These calculated values have been blurred a little, so none is exact

Task: estimate the approximate HSE06 result for the 1NN complex of Mg at a site normally held by Si with Hf substituting for Si in beta-Si3N4 (P63/m).
Answer: complex binding energy, Hf_Si(0) + Mg_Si(-1) → Hf_Si–Mg_Si(-1) -0.17 eV